Estimates, from a fitted model

# ML-estimated band gap E_g [eV]; ML-estimated volume per atom [Å³/atom]; ML-estimated shear modulus [GPa]; ML-estimated Debye temperature θ_D [K]; ML-estimated static dielectric constant
Al0.0198Cd0.926In0.0462Te1.008 (aluminum cadmium indium telluride): 1.5 33.4 14 159 11
NiS1.86Se0.14: 0.44 15.67 54 409 13
F-43m GaN0.99Nb0.01: 3.2 11.49 110 621 10
K2PdBr0.86Cl3.14: 1.8 29.9 8 179 5.2
Ca3Ir3C2H3O11: 2.6 11.55 30 309 10
ZnGeSb2: 0.54 28.1 29 259 17
Al5AgSe8 (aluminum silver selenide): 2.8 24.4 21 249 8
CsNaO0.1S0.9: 3.1 29.6 11 193 10
Al0.25In0.75Sb (aluminum indium antimonide): 0.63 32.6 24 222 15
P6_3mc ZnS0.8O0.2: 3.1 18.09 34 344 9
Cs4CuSb2Br12: 1.2 35.7 7.0 126 11
ErTlTe2 (erbium thallium telluride): 1.0 33.3 20 156 22
C2/c AgKF2: 4.1 17.02 13 228 7.6
InS0.95Te0.05: 1.8 23.8 20 207 16
Li0.75Na0.25VCuO4: 2.1 10.70 44 483 11
RbHg4In5S12 (rubidium mercury indium sulfide): 2.1 24.8 16 181 16